compound; symmetry; theory; remark; result
CrRb2Br2Cl2; Cmce; ML-r²SCAN+U+rVV10; -; predicted VBM–CBM gap 1.23 eV
ML gallium(II) sulfide in contact with lead (110); -; ML-r²SCAN+rVV10 with HSE06 band edges; this method failed a lab check; barrier height ΦBn 0.42 eV